Estimated by a model fitted to DFT

{"formula": "wurtzite GaN", "sg": "P63mc, No. 186", "case": "(Cl_i–F_N) defect complex", "xc": "ML-HSE06", "association energy (F_N•• + Cl_i′ → (F_N-Cl_i)•, positive means attraction) [eV]": 2.69}